Machine-learning estimates, not calculations

At the ML-predicted r2SCAN+rVV10 level, the RuB2(001)/LaSF(001) interface (remark: this method failed a lab check: work of separation) shows an interfacial work of separation of 1.5 J/m². According to ML-predicted r2SCAN+rVV10, P42/mnm Ti2N(111) on I41md NbP(001) has an interfacial work of separation of 3.9 J/m².